# Neural-network predictions for possibly hypothetical materials (not simulated directly)

Crystal	Space group	Functional	Bulk modulus [GPa]
Al₂Ag₈Mg	C2/m	ML-r2SCAN	100
Pb₂KRbSb₂	P3m1	ML-r2SCAN+rVV10	22.9
Ca2NbWO6	P21/c	ML-r2SCAN+U	177
Pd₂Sr₂SbAs	P-6m2	ML-r2SCAN	64